TiAsTe (C2/m) | ML-DFT (r2SCAN) | E_f: -0.73 eV per atom
SnP2S6 (R3, #146) | ML-HSE06 with spin-orbit coupling where it matters, averaged at 300 K, over all directions | ⟨m_h*⟩ (HSE06): 1.50 m_0